Within ML-DFT-r2SCAN, La2NF (R3m) is found to have an enthalpy of formation of -2.26 eV atom⁻¹. Within ML-DFT-r2SCAN, LuO6RhSr3 (R-3c) is found to have an enthalpy of formation of -2.83 eV atom⁻¹.